Machine-learning estimates (not calculations)

[ML-HSE06 + spin-orbit coupling] InAlSb (In content 37.5%)/InAlSb (In content 12.5%) interface (substrate: In0.75Ga0.25Sb(001)) (remark: this method failed a lab check): hole barrier from the first layer into the second = 0.04 eV
[ML-r2SCAN+rVV10] Sr14BeSb8As2 (space group Pm): shear modulus = 22.1 GPa
[ML-r2SCAN+rVV10 with HSE06 band edges] R-3m Ti5Al2C3(0001) on F-43m CdSe(110) (remark: this method failed a lab check): electron barrier = -0.39 eV
[ML-hybrid DFT (HSE06)] TiNbAlC (space group P-6m2): predicted band gap = 0.00 eV